Estimated by a model fitted to DFT

estimated r2SCAN predicts that B migration by the interstitial mechanism in LiTaO3 in R3c (rhombohedral, charge -1) has an activation energy for migration of 1.35 eV.
ML-HSE06 gives Ba on Hf's site next to Ti on Hf's site in polar orthorhombic HfO2 in Pca21 a charge-conserving binding energy for Ba_Hf(-2) + Ti_Hf(0) → Ba_Hf–Ti_Hf(-2) of 0.61 eV.
ML-estimated HSE06 gives the Lu_Al-O_i pair in wurtzite AlN a binding energy for E_F pinned at the conduction band's bottom of 0.83 eV.
ML-predicted HSE06 predicts that the nearest-neighbour pair of Na at an interstitial site and Ag substituting for Si in β-Si3N4 in P63/m (remark: shallow levels aren't counted) has a 0/-1 ionization level above the VBM of 1.48 eV.